| Compound | Space group | Case | Method | Work function [eV] |
|---|---|---|---|---|
| SrZn3Al | I4mm | (110) surface | ML-DFT (PBEsol) | 3.6 |
| Ag3GaLa4(011) slab | #38 | - | ML-r2SCAN+rVV10 | 2.9 |